Compound & Theory & Remark & Electron barrier from the first layer into the second [eV] \\
\hline
LaAl0.25Sc0.75O3/La0.5Y0.5Al0.5Sc0.5O3 on LaScO3(001) & an ML model of a dielectric-dependent hybrid + spin-orbit coupling & this method failed a lab check & 0.10 \\
β-Al₀.₂₅In₀.₅Ga₁.₂₅O₃/β-AlGaO₃ heterostructure, strained to β-Al₀.₅Ga₁.₅O₃ (010) & an ML model of a dielectric-dependent hybrid + spin-orbit coupling & this method failed a lab check & 1.49 \\
KTaₓNb₁₋ₓO₃ (x = 0.75)/PbTiO₃ heterostructure, strained to NdGaO₃ (001) & an ML model of a dielectric-dependent hybrid + spin-orbit coupling & this method failed a lab check & 0.13 \\
β-Ga₂O₃/β-Al₀.₂₅In₀.₅Ga₁.₂₅O₃ heterostructure, strained to β-Ga₂O₃ (2̄01) & an ML model of a dielectric-dependent hybrid + spin-orbit coupling & this method failed a lab check & -0.04 \\
SrGeO₃/KTaₓNb₁₋ₓO₃ (x = 0.75) heterostructure, strained to SrSnO₃ (001) & an ML model of a dielectric-dependent hybrid + spin-orbit coupling & this method failed a lab check & 1.08 \\
LaGaₓSc₁₋ₓO₃ (x = 0.75)/PbHfₓTi₁₋ₓO₃ (x = 0.5) heterostructure, strained to Ba₀.₅Ca₀.₅HfO₃ (001) & an ML model of a dielectric-dependent hybrid + spin-orbit coupling & this method failed a lab check & -1.99 \\
β-(InₓGa₁₋ₓ)₂O₃ (x = 0.125)/β-Al₀.₂₅In₀.₂₅Ga₁.₅O₃ heterostructure, strained to β-Al₀.₇₅In₀.₅Ga₀.₇₅O₃ (010) & an ML model of a dielectric-dependent hybrid + spin-orbit coupling & this method failed a lab check & 0.21 \\
CaHfO₃/NaSbO₃ heterostructure, strained to SrTiO₃ (001) & an ML model of a dielectric-dependent hybrid + spin-orbit coupling & this method failed a lab check & -3.92 \\
PbSnO3/LaGaO3 on LaAl0.25Sc0.75O3(001) & an ML model of a dielectric-dependent hybrid + spin-orbit coupling & this method failed a lab check & 1.82 \\
BiSc₀.₇₅Al₀.₂₅O₃/CaGeO₃ heterojunction, strained to LaScO₃ (001) & an ML model of a dielectric-dependent hybrid + spin-orbit coupling & this method failed a lab check & -1.06 \\
LaGaO₃/PbTiₓGe₁₋ₓO₃ (x = 0.75) heterostructure, strained to AgSbO₃ (001) & an ML model of a dielectric-dependent hybrid + spin-orbit coupling & this method failed a lab check & -2.08 \\
Sr₀.₅Pb₀.₅Hf₀.₂₅Sn₀.₇₅O₃/LaScO₃ heterostructure, strained to Sr₀.₅Ca₀.₅Zr₀.₇₅Ti₀.₂₅O₃ (001) & an ML model of a dielectric-dependent hybrid + spin-orbit coupling & this method failed a lab check & 1.56 \\